Surrogate-model predictions

baddeleyite (ZrO2), complex formed by a substitutional Ba impurity at the Zr site and a substitutional Sr impurity at the Zr site by estimated HSE06 (remark: shallow levels aren't counted) => trap level E_t − E_v (4−/2−) 2.21 eV
monoclinic HfO2 (P21/c), Ni on Hf's site next to S on O's site by surrogate HSE06 (remark: shallow levels aren't counted) => trap level E_t − E_v (4+/6+) 0.49 eV